Estimates for ideal, clean interfaces

[estimated r2SCAN+rVV10] nickel(001) deposited on Ti-terminated pentatitanium trisilicide (0001) (remark: this method has passed no lab check, and failed one on pairs that react): interfacial cleavage energy = 4.77 J/m^2
[estimated r2SCAN+rVV10] Cmcm Y3Ge4(001) on P-3m1 Nd2O2Se(01-11) (remark: this method failed a lab check: work of separation): work of separation (WoS) = 1.03 J/m^2
[estimated r2SCAN+rVV10] tetragonal pentatungsten trisilicide (100) deposited on orthorhombic SrCaSn(100) (remark: this method failed a lab check: work of separation): work of separation (WoS) = 2.02 J/m^2
[estimated r2SCAN+rVV10] Cm ScAl3N4(010) [wurtzite (11-20)] on P63/mmc MoSe2(0001): work of separation (WoS) = 0.43 J/m^2
[estimated r2SCAN+rVV10] C15 YRh2(110) deposited on cubic cobalt monosilicide (110): work of separation (WoS) = 3.79 J/m^2
[estimated r2SCAN+rVV10] tetragonal Nb3B2(100) deposited on orthorhombic dimolybdenum carbide (111): work of separation (WoS) = 4.97 J/m^2
[estimated r2SCAN+rVV10] hexagonal neodymium(0001) deposited on orthorhombic Ag3Sn(001): work of separation (WoS) = 2.18 J/m^2
[estimated r2SCAN+rVV10] hexagonal cobalt(0001) deposited on cubic aluminum phosphide (111)A (remark: this method failed a lab check: work of separation): work of separation (WoS) = 2.73 J/m^2
[estimated r2SCAN+rVV10] hexagonal cobalt(10-10) deposited on L21 Co2FeAl(110): work of separation (WoS) = 4.52 J/m^2
[estimated r2SCAN+rVV10] cubic thorium mononitride (111) deposited on cubic holmium monotelluride (100): work of separation (WoS) = 1.68 J/m^2
[estimated r2SCAN+rVV10] iridium(001) deposited on molybdenum diboride (10−14) (remark: this method has passed no lab check, and failed one on pairs that react): interfacial cleavage energy = 4.92 J/m^2
[estimated r2SCAN+rVV10] tetragonal tungsten disilicide (001) deposited on hexagonal LaZn5(11-21): work of separation (WoS) = 2.63 J/m^2
[estimated r2SCAN+rVV10] P63/mmc Co(0001) on Pnma Cd2GeAs4(100) (remark: this method failed a lab check: work of separation): work of separation (WoS) = 1.89 J/m^2
[estimated r2SCAN+rVV10] Fm-3m Co2FeAl(110) on Fd-3m ZnGa2O4(110) (remark: this method failed a lab check: work of separation): work of separation (WoS) = 1.77 J/m^2
[estimated r2SCAN+rVV10] hexagonal nickel nitride (0001) deposited on cubic MgPd(111): work of separation (WoS) = 3.37 J/m^2
[estimated r2SCAN+rVV10] cubic barium zirconate (110) deposited on tetragonal barium titanate (210): work of separation (WoS) = 1.54 J/m^2